Estimates for ideal, clean interfaces

compound, theory, remark, work of separation [J/m²]
Nb2GaC(0001) covered by VIr3(111), estimated r2SCAN+rVV10, -, 5.86
AlInAs2(100) [zincblende (110)] covered by CuRhO2(01-12), estimated r2SCAN+rVV10, -, 2
WSi2(110) covered by V2GaC(0001), estimated r2SCAN+rVV10, -, 5.23
R-3m BaTiF6(10-10) on Fm-3m PrN(100), estimated r2SCAN+rVV10, -, 0.69
Cmcm BaPd(010) on Cmcm AgCuS(010), estimated r2SCAN+rVV10, this method failed a lab check: work of separation, 1.24
Fm-3m CoSi2(110) on Pmmn Cu3Al(100), estimated r2SCAN+rVV10, -, 3.17
Cr3C(010) covered by VP(10-10), estimated r2SCAN+rVV10, -, 4.64
RbCl(100) covered by cubic TaN(100), estimated r2SCAN+rVV10, this method failed a lab check: work of separation, 0.35
Ta2AlC(0001) covered by hexagonal Co(10-10), estimated r2SCAN+rVV10, -, 4.99
YGe(010) covered by AlB2(0001), estimated r2SCAN+rVV10, -, 2.66
hexagonal CdS(10-10) covered by MoSe2(0001), estimated r2SCAN+rVV10, -, 0.28
P4/nmm ZrSiSe(001) on P63mc MgTe(10-10), estimated r2SCAN+rVV10, this method failed a lab check: work of separation, 0.3
AuSn(0001) covered by AuSn4(001), estimated r2SCAN+rVV10, -, 1.67
Fd-3m LuIr2(110) on Pm-3m MgAu(100), estimated r2SCAN+rVV10, -, 3.33
ZrB2(10-11) covered by Hf2Si(001), estimated r2SCAN+rVV10, -, 4.51
InPS4(100) covered by CrN(100), estimated r2SCAN+rVV10, -, 0.5